{"formula": "fluorite-type PtIn2 (111) with a cubic NbO (100) overlayer", "xc": "ML-r2SCAN+rVV10", "remark": "this method failed a lab check", "W_sep [J m⁻²]": 2.35}
{"formula": "columbite-type MgNb2O6 (100) with a face-centered cubic Au (111) overlayer", "xc": "ML-r2SCAN+rVV10", "remark": "this method failed a lab check", "W_sep [J m⁻²]": 0.74}